Estimates for ideal, clean interfaces

[estimated r²SCAN+rVV10] P6/mmm TaB2(10-11) on Fd-3m LiGa(111): interface separation energy = 1.55 J m-2
[estimated r²SCAN+rVV10] F-43m BN(110) with an Ibam Ti6Ge5(110) overlayer (remark: this method failed a lab check: work of separation): interface separation energy = 1.52 J m-2
[estimated r²SCAN+rVV10] P6_3/mmc AuSn(10-11) with a P4_2/mnm IrO2(110) overlayer: interface separation energy = 2.35 J m-2
[estimated r²SCAN+rVV10] P2_13 FeSi(110) with a P2_1/m PbTi3O7(100) overlayer: interface separation energy = 1.12 J m-2